Estimated by a model fitted to DFT

YPtSb(110) [F-43m]/Te3SeO8(001) [P-1] / ML-predicted r²SCAN+rVV10 / work of separation: 0.86 J m-2